Estimates, from a fitted model

Table. ML-estimated elastic modulus [gigapascals].
ZrB0.235C0.705, 361
Ni0.47Mn0.53, 174
GeSe0.8S0.2, 48.4
EuP6O10, 45.2
Nb0.75Mn0.25B1.97, 506
BiFe0.9Sc0.1O3, 109
Ti2V2C3P (Fm-3m, cubic), 399
Zr0.48Nb0.52C, 467